Surrogate-model predictions

cesium lead chloride (100) [Pm-3m]/zinc gallium selenide (100) [I-4] was studied in estimated r2SCAN+rVV10, where its work of separation per unit area equals 0.42 J m⁻².

Within estimated r2SCAN+rVV10, LaRu2 (100) [Fd-3m]/zirconium disilicide (010) [Cmcm] is found to have a work of separation per unit area of 4.53 J m⁻².

Within estimated r2SCAN+rVV10, Ba5Sb4 (100) [Cmce]/magnesium tetraboride (101) [Pnma] is found to have a work of separation per unit area of 1.62 J m⁻².

Within estimated r2SCAN+rVV10, P6/mmm NbAu2(11-20) on Pna21 CdP2(100) (remark: this method failed a lab check: work of separation) is found to have a work of separation per unit area of 1.55 J m⁻².

Within estimated r2SCAN+rVV10, zinc selenide (110) [F-43m]/cesium lead bromide (100) [Pm-3m] is found to have a work of separation per unit area of 0.36 J m⁻².

P63/mmc Be(10-10) on Cmmm Ta5B6(010) was studied in estimated r2SCAN+rVV10, where its work of separation per unit area equals 4.59 J m⁻².

Within estimated r2SCAN+rVV10, nickel nitride (10-11) [P6_322]/molybdenum ditelluride (001) [P2_1/m] is found to have a work of separation per unit area of 1.84 J m⁻².

Within estimated r2SCAN+rVV10, manganese bismuth (10-10) [P6_3/mmc]/tungsten disilicide (001) [I4/mmm] is found to have a work of separation per unit area of 1.55 J m⁻².

Within estimated r2SCAN+rVV10, iron (110) bonded to rock salt-structured strontium oxide (110) (remark: this method failed a lab check: a work of adhesion's change between two substrates) is found to have an interface separation energy of 1.51 J m⁻².

P21/m TaSe3(10-1) on R-3m SrSn2As2(0001) was studied in estimated r2SCAN+rVV10, where its work of separation per unit area equals 0.28 J m⁻².

Within estimated r2SCAN+rVV10, Nb2Se3 (10-1) [P2_1/m]/Ba2ZnAs2 (010) [Ibam] (remark: this method failed a lab check: work of separation) is found to have a work of separation per unit area of 0.66 J m⁻².

titanium monosilicide (001) [Pnma]/PtCoO2 (0001) [R-3m] was studied in estimated r2SCAN+rVV10, where its work of separation per unit area equals 5.83 J m⁻².